trigonal AcHfNbO6 (P-31c, trigonal) / ML-r2SCAN / cohesive energy with spin-orbit coupling: 7.13 eV/atom
triclinic Be2Ga3Ni4Sn3Pt6 (P1, triclinic) / ML-r2SCAN / cohesive energy with spin-orbit coupling: 4.55 eV/atom
monoclinic K4MgCdSn2 (P21, monoclinic) / ML-r2SCAN / cohesive energy with spin-orbit coupling: 1.80 eV/atom
NbICl3 (Immm) / ML-r2SCAN+rVV10 / cohesive energy with spin-orbit coupling: 3.72 eV/atom
tetragonal Sc2Rh9Cu (P4/mmm, tetragonal) / ML-r2SCAN / cohesive energy with spin-orbit coupling: 5.32 eV/atom
monoclinic CdInAlTe4 (P21, monoclinic) / ML-r2SCAN+rVV10 / cohesive energy with spin-orbit coupling: 2.82 eV/atom
orthorhombic EuSn2S5 (Pmmn, orthorhombic) / ML-r2SCAN+rVV10 / cohesive energy with spin-orbit coupling: 4.03 eV/atom
hexagonal Y3Mg3ZnGa2 (P-62m, hexagonal) / ML-r2SCAN / cohesive energy with spin-orbit coupling: 3.22 eV/atom
orthorhombic HfTaPd4 (Cmmm, orthorhombic) / ML-r2SCAN / cohesive energy with spin-orbit coupling: 5.64 eV/atom
orthorhombic Ac3Eu6Rh7O24 (Cmmm, orthorhombic) / ML-r2SCAN / cohesive energy with spin-orbit coupling: 5.61 eV/atom
hexagonal Hf6PtGa2 (P-62m, hexagonal) / ML-r2SCAN / cohesive energy with spin-orbit coupling: 5.81 eV/atom
monoclinic Zr6CoSe2 (P21/m, monoclinic) / ML-r2SCAN / cohesive energy with spin-orbit coupling: 5.53 eV/atom
orthorhombic ZnCr5 (Cmmm, orthorhombic) / ML-r2SCAN / cohesive energy with spin-orbit coupling: 3.10 eV/atom
rhombohedral La8RhPt3Ni4 (R-3m, rhombohedral) / ML-r2SCAN / cohesive energy with spin-orbit coupling: 5.04 eV/atom
monoclinic Ni6IrMg3 (P21/m, monoclinic) / ML-r2SCAN / cohesive energy with spin-orbit coupling: 4.04 eV/atom
cubic Yb6Cr16Si7 (Fm-3m, cubic) / ML-r2SCAN / cohesive energy with spin-orbit coupling: 3.76 eV/atom